Estimates for ideal, clean interfaces

* P-6m2 MoP(10-11) on Pnma SnSe(100): ML-predicted r2SCAN+rVV10 (remark: this method failed a lab check: work of separation) ideal work of separation (W_sep) 1.57 J m⁻²
* P63/mmc Pt2B(0001) on P63/mmc Ru(10-10): ML-predicted r2SCAN+rVV10 ideal work of separation (W_sep) 4.37 J m⁻²
* tetragonal Pd₄S (001) on AlB2-type YSi₂ (10-11): ML-predicted r2SCAN+rVV10 ideal work of separation (W_sep) 3.74 J m⁻²
* paraelectric BaAl₂O₄ (0001) on rhombohedral RbLaSe₂ (0001): ML-predicted r2SCAN+rVV10 ideal work of separation (W_sep) 0.41 J m⁻²
* cubic SrHg (110) on cubic Rb₂Se (110): ML-predicted r2SCAN+rVV10 (remark: this method failed a lab check: work of separation) ideal work of separation (W_sep) 0.74 J m⁻²
* tetragonal MnPd (001) on rhombohedral RbTbSe₂ (10-11): ML-predicted r2SCAN+rVV10 (remark: this method failed a lab check: work of separation) ideal work of separation (W_sep) 0.95 J m⁻²
* F-43m CdSe(100) on Pna21 ZnCl2(010): ML-predicted r2SCAN+rVV10 ideal work of separation (W_sep) 0.75 J m⁻²
* cubic ScS (100) on cubic MgPd (111): ML-predicted r2SCAN+rVV10 ideal work of separation (W_sep) 1.84 J m⁻²
* rhombohedral Ti₈C₅ (0001) on cubic NdB₆ (111): ML-predicted r2SCAN+rVV10 ideal work of separation (W_sep) 3.95 J m⁻²
* B2 TiRe (111) on rhombohedral RbSmSe₂ (0001): ML-predicted r2SCAN+rVV10 (remark: this method failed a lab check: work of separation) ideal work of separation (W_sep) 0.69 J m⁻²
* Zn (0001) bonded to bixbyite-type Y₂O₃ (110): ML-predicted r2SCAN+rVV10 (remark: this method failed a lab check: a work of adhesion's change between two substrates) separation work 1.12 J m⁻²
* cubic GeTe (110) on tetragonal MnO₂ (100): ML-predicted r2SCAN+rVV10 ideal work of separation (W_sep) 1.06 J m⁻²
* Ce(001) on ZrSiO4(100) (zircon structure): ML-predicted r2SCAN+rVV10 (remark: this method failed a lab check: a work of adhesion's change between two substrates) separation work 1.74 J m⁻²
* I-4 ZnAl2Se4(100) on Cmc21 SrBi2Ta2O9(100): ML-predicted r2SCAN+rVV10 ideal work of separation (W_sep) 1.05 J m⁻²
* cubic Mg₂Sn (111) on ε-ZnO₂H₂ (010): ML-predicted r2SCAN+rVV10 ideal work of separation (W_sep) 1.52 J m⁻²
* trigonal Ag₂F (01-11) on cubic GaAs (110): ML-predicted r2SCAN+rVV10 (remark: this method failed a lab check: work of separation) ideal work of separation (W_sep) 1.03 J m⁻²
* cubic TiC (100) on cubic antiperovskite Ca₃PN (100): ML-predicted r2SCAN+rVV10 (remark: this method failed a lab check: work of separation) ideal work of separation (W_sep) 1.37 J m⁻²
* tetragonal TaP (001) on cubic Ti₂C (100): ML-predicted r2SCAN+rVV10 ideal work of separation (W_sep) 3.78 J m⁻²
* Pm-3m Pd3Sn(100) on Fm-3m KH(100): ML-predicted r2SCAN+rVV10 (remark: this method failed a lab check: work of separation) ideal work of separation (W_sep) 1.45 J m⁻²
* trigonal Sm₂O₂S (0001) on rhombohedral CrI₃ (0001): ML-predicted r2SCAN+rVV10 ideal work of separation (W_sep) 0.32 J m⁻²
* I4/mmm In(110) on R-3c Al2O3(0001): ML-predicted r2SCAN+rVV10 (remark: this method failed a lab check: work of separation) ideal work of separation (W_sep) 0.92 J m⁻²
* fcc Pb (110) on rhombohedral AlF₃ (01-12): ML-predicted r2SCAN+rVV10 (remark: this method failed a lab check: work of separation) ideal work of separation (W_sep) 0.25 J m⁻²
* TiN (001) bonded to orthorhombic perovskite-type LaGaO₃ (100): ML-predicted r2SCAN+rVV10 (remark: this method failed a lab check: a work of adhesion's change between two substrates) separation work 1.79 J m⁻²
* hexagonal YGa₂ (0001) on fcc Pt (100): ML-predicted r2SCAN+rVV10 ideal work of separation (W_sep) 4.84 J m⁻²